Surrogate-model predictions

[surrogate HSE06] monoclinic HfO2, Ba_Hf-Be_Hf pair: binding energy of the neutral pair = 2.59 eV
[ML-predicted HSE06] alpha-quartz SiO2 (P3221), Hf in place of one Si atom next to S on the O site: binding energy at E_F = the valence band's top = 2.55 eV
[ML-estimated HSE06] zinc-blende ZnSe (F-43m), Li on Zn's site next to Sn on Zn's site (remark: shallow levels aren't counted): E(+1/-1) − E_VBM = 1.95 eV
[ML-estimated HSE06] diamond cubic Si, Ag at a site normally held by Si with one Na atom in an interstitial position as its nearest neighbour: pair binding energy at total charge 0 = 0.79 eV
[surrogate r2SCAN] GaP (F-43m), Pt(i) [0], zinc-blende: kinetic barrier to long-range diffusion = 0.7 eV
[ML-r2SCAN] Ga2O3 (C2/m), Si_int in the +2 charge state, β-phase: activation energy for migration = 1.07 eV
[ML-HSE06] hexagonal GeO2, C atom occupying an O site next to a V_Ge vacancy (remark: shallow levels aren't counted): +2/+1 charge-state transition energy above the VBM = 2.72 eV
[ML-predicted HSE06] HfZrO4 (Pc), nearest-neighbour configuration of a single Co interstitial and a single O interstitial, an ordered alloy (remark: shallow levels aren't counted): +4/+3 thermodynamic level below the CBM = 4.85 eV
[ML-estimated HSE06] corundum (Al2O3), S on the O sublattice directly beside Sn occupying one Al site: binding energy at E_F = the valence band's top = -1.45 eV
[ML-HSE06] zinc-blende InP, C on P's site next to interstitial C: charge-conserving binding energy for C_P(-1) + C_i(+2) → C_P–C_i(+1) = 2.29 eV
[ML-estimated HSE06] cubic Y2O3 (Ia-3), Hf atom occupying an Y site next to a N atom at an interstitial site: binding energy (positive if they attract) (Hf_Y(+1) + N_i(-2) → Hf_Y–N_i(-1)) = 1 eV
[ML-HSE06] wurtzite BeO, Mg on the Be site paired with a H atom at an interstitial site: binding energy when E_F lies at the valence band's top = -0.15 eV
[estimated HSE06] monoclinic ZrO2, nearest-neighbor pair of Re on the Zr site and Nb replacing a Zr atom: pair binding energy (Nb_Zr(+1) + Re_Zr(+3) → Nb_Zr–Re_Zr(+4)) = -0.29 eV
[ML-HSE06] α-GaN, complex of As in place of one N atom and an Y_Ga substitution: neutral binding energy = -0.37 eV
[surrogate HSE06] cubic Sc2O3, complex of Sb occupying one Sc site and a single F atom replacing O at nearest-neighbour separation (remark: shallow levels aren't counted): energy of the +3/+1 transition above the valence band top = 2.96 eV
[ML-predicted HSE06] c-In2O3, B on the In sublattice as a nearest neighbour of Ti on the In sublattice: binding energy of the neutral pair = 0.15 eV